# Neural-network predictions for materials that may not exist (not first-principles results)

When the Ge/In₀.₀₆₂₅Al₀.₈₁₂₅Ga₀.₁₂₅As heterojunction grown on Ge(110) is calculated with ML-HSE06+SOC (remark: this method failed a lab check), the hole barrier from the first layer into the second is 1.1 eV.
When In0.0625Al0.9375As/GaAs0.875Sb0.125 on AlAs0.875Sb0.125(001) is calculated with ML-HSE06+SOC (remark: this method failed a lab check), the hole barrier from the first layer into the second is -0.7 eV.
When the Si₀.₉₃₇₅Sn₀.₀₆₂₅/Si₀.₈₄₃₇₅Ge₀.₁₅₆₂₅ heterojunction grown on Ge(110) is calculated with ML-HSE06+SOC (remark: this method failed a lab check), the hole barrier from the first layer into the second is 0.0 eV.
We ran ML-HSE06+SOC on the GaAs/Zn₀.₄₃₇₅Mg₀.₅₆₂₅Se heterojunction grown on InAs(110) (remark: this method failed a lab check) and found that its hole barrier from the first layer into the second is 1.5 eV.
When GaAs0.4375Sb0.5625/In0.625Al0.3125Ga0.0625As0.1875P0.8125 on GaAs(001) is calculated with ML-HSE06+SOC (remark: this method failed a lab check), the hole barrier from the first layer into the second is 1.2 eV.
We ran ML-HSE06+SOC on the InAs₀.₅₆₂₅P₀.₄₃₇₅/CdSe heterojunction grown on InP(001) (remark: this method failed a lab check) and found that its hole barrier from the first layer into the second is 0.6 eV.
We ran ML-HSE06+SOC on the Al₀.₄₃₇₅Ga₀.₅₆₂₅As/InAs₀.₄₃₇₅P₀.₅₆₂₅ heterojunction grown on InAs(001) (remark: this method failed a lab check) and found that its hole barrier from the first layer into the second is 0.3 eV.
We ran ML-HSE06+SOC on the Cd₀.₂₅Mg₀.₇₅S₀.₄₃₇₅Se₀.₅₆₂₅/Cd₀.₁₈₇₅Mg₀.₈₁₂₅Se₀.₉₃₇₅Te₀.₀₆₂₅ heterojunction grown on GaSb(001) (remark: this method failed a lab check) and found that its hole barrier from the first layer into the second is -0.3 eV.
We ran ML-HSE06+SOC on the In₀.₈₇₅Al₀.₁₂₅As/In₀.₈₁₂₅Ga₀.₁₈₇₅As₀.₆₈₇₅P₀.₃₁₂₅ heterojunction grown on AlAs₀.₁₈₇₅Sb₀.₈₁₂₅(001) (remark: this method failed a lab check) and found that its hole barrier from the first layer into the second is 0.0 eV.
We ran ML-HSE06+SOC on the AlP/GaAs₀.₁₈₇₅P₀.₈₁₂₅ heterojunction grown on Al₀.₁₂₅Ga₀.₈₇₅P(001) (remark: this method failed a lab check) and found that its hole barrier from the first layer into the second is -0.8 eV.
When the GaAs₀.₅₆₂₅P₀.₄₃₇₅/In₀.₁₈₇₅Ga₀.₈₁₂₅As₀.₆₈₇₅Sb₀.₃₁₂₅ heterojunction grown on In₀.₇₅Al₀.₂₅As(001) is calculated with ML-HSE06+SOC (remark: this method failed a lab check), the hole barrier from the first layer into the second is -0.2 eV.
We ran ML-HSE06+SOC on the Al₀.₂₅Ga₀.₇₅Sb/ZnTe heterojunction grown on ZnTe(001) (remark: this method failed a lab check) and found that its hole barrier from the first layer into the second is 0.7 eV.